- monoclinic sodium gadolinium silver oxide (NaGdAgO₄) (#15): ML-DFT-r2SCAN heat of formation -1.77 eV per atom
- Ba5HfNb11As2O19 (R3m), (11-20) surface: ML-DFT (LDA) work function Φ 3.27 eV
- rhombohedral niobium tungsten molybdenum oxide (Nb₂WMoO₁₁) (#166), Hᵢ: an ML model of the study of a defect (r2SCAN, against HSE06's band edges) (remark: further charges may be stable) defect formation enthalpy at mid-gap E_F under the growth conditions most favourable to the defect -0.88 eV
- cubic magnesium scandium oxide (MgSc₂O₄) (#227): ML-DFT-r2SCAN effective mass of electrons 0.88 mₑ
- RhTe on BP(001): ML-DFT-r2SCAN interfacial energy γ 0.63 J/m²
- tetragonal CuMoTeO₆ (#113), N_{O}: ML-r2SCAN+rVV10 with HSE06 band edges (remark: further charges may be stable) (-1/0) CTL above the VBM 1.22 eV
- Cu₂CdSnTe₄(001) [I-42m]/ZrO₂(100) [P4₂/nmc]: ML-r2SCAN+rVV10 with HSE06 band edges valence band offset of Cu₂CdSnTe₄ with respect to ZrO₂ 3.12 eV
- amorphous N33Si37Ta24H6 at 2.983 g/cm³: ML-DFT-r2SCAN (remark: a learned potential made the glass) static relative permittivity 15.0
- hexagonal Zr₅P₃N (#193): ML-DFT-r2SCAN shear modulus 91 GPa
- Pt3Sn on AlAs(001): ML-DFT-r2SCAN interfacial energy γ -0.12 J/m²
- monoclinic Sr₂Zr₉B₃P₁₃ (#7): ML-PBEsol+SOC ρ(300 K) 50 micro-ohm cm
- triclinic RuPO₄ (#2): ML-DFT-r2SCAN effective mass of electrons 5.3 mₑ
- Si₀.₈₂Ta₀.₁₁Sc₀.₀₇O₁.₆N₀.₂₈ glass: an ML model of a learned potential density ρ 3.03 g/cm^3
- W(110)/orthorhombic perovskite-structured CaTiO₃(100) stack: ML-r2SCAN+rVV10 (remark: this method failed a lab check) interfacial work of separation 1.98 J/m²
- tetragonal zirconium platinum oxide (Zr₂PtO₆) (#136): ML-DFT-r2SCAN total (electronic + ionic) dielectric constant 20.0
- 6H-SiC(000-1) covered by YAg: ML-DFT-r2SCAN interfacial energy γ 1.30 J/m²
- amorphous As22Ge22Al23Fe33: ML-DFT-r2SCAN (remark: a learned potential made the glass) static relative permittivity 17.4
- P63/mmc AuSn(10-11) on R-3m CuInO2(11-20): ML-r2SCAN+rVV10 with HSE06 band edges (remark: this method failed a lab check) Φ_Bn 0.47 eV
- Sr₀.₅Ca₀.₅TiO₃/NaNbO₃ heterojunction grown on LSAT(001): an ML model of a dielectric-dependent hybrid+SOC (remark: this method failed a lab check) conduction band offset of NaNbO₃ with respect to Sr₀.₅Ca₀.₅TiO₃ -0.48 eV
- Bi4Mo3As3Se3S (Cmmm): ML-r2SCAN+rVV10 predicted bandgap 0.00 eV
- Te₆₃As₂₄Se₁₃ glass: ML-r2SCAN+D3 (remark: a learned potential made the glass) formation energy per atom (ΔE_f) 0.10 eV per atom
- Al2FeCo2N5 (P3m1): ML-DFT-PBEsol heat of formation -0.56 eV per atom
- C10H10I2N6O (P-1): ML-r2SCAN+rVV10 heat of formation 0.00 eV per atom
- Te₄₉Ge₃₃Sb₁₅S₃ glass: ML-r2SCAN+D3 (remark: a learned potential made the glass) predicted band gap (tail states excluded) 0.97 eV
- trigonal calcium lanthanum telluride (Ca₂La₂Te₅) (#164), V_{Te}⁰, Te-rich conditions: ML-r2SCAN+rVV10 E_form 3.74 eV
- Y₂Si₂O₇(110) [C2/m] grown on 4H SiC(11-20): ML-r2SCAN+rVV10 (remark: this method failed a lab check) interfacial work of separation 1.82 J/m²
- monoclinic strontium titanium fluoride (SrTi₂F₁₁) (#14): ML-DFT-r2SCAN heat of formation -3.51 eV per atom
- Hf₀.₇₅Bi₀.₂₅O₁.₅₃N₀.₂₃ glass: ML-r2SCAN with HSE06's shift (remark: a learned potential made the glass; this method failed a lab check) predicted Tauc band gap 3.48 eV
- Zn(SCF)2·4H2O (P21/c): ML-r2SCAN+rVV10 m_h 7.1 mₑ
- Ir₃Si₄(100) [Pnma]/SmSI(0001) [R-3m]: ML-r2SCAN+rVV10 with HSE06 band edges (remark: this method failed a lab check; 4f levels left out) Φ_Bn 0.64 eV
- Ca3Zr4Ge4Pt2C3 (C2/m), neutral Ge vacancy, Ge-rich: ML-DFT-r2SCAN E_form 2.10 eV
- LiCl(100) [Fm-3m]/Cs₂P₃(100) [Fmmm]: ML-r2SCAN+rVV10 with HSE06 band edges valence band offset of LiCl with respect to Cs₂P₃ -4.62 eV